Neural-network predictions for known or invented materials.

Formula  Functional  Remark  Unrelaxed work of adhesion [J/m^2]
crystalline TiZrC2 gate on a-HfO2  ML-r2SCAN  a learned potential made the glass  1.78
ReAu gate on a-ZrO2  ML-r2SCAN  a learned potential made the glass  0.65
crystalline TaPtC2 gate on a-Al2O3  ML-r2SCAN  a learned potential made the glass  1.34
crystalline Ag3Y gate on a-SiO2  ML-r2SCAN  a learned potential made the glass  1.65
Mn3Ti gate on a-HfSiO4  ML-r2SCAN  a learned potential made the glass  2.28
Ir3Pb gate on a-Al2O3, interfacial oxygen 2 nm⁻²  ML-r2SCAN  a learned potential made the glass  1.08
largely disordered AlNi gate on a-Al2O3  ML-r2SCAN  a learned potential made the glass  2.03
Sn3Ni gate on a-SiO2  ML-r2SCAN  a learned potential made the glass  0.04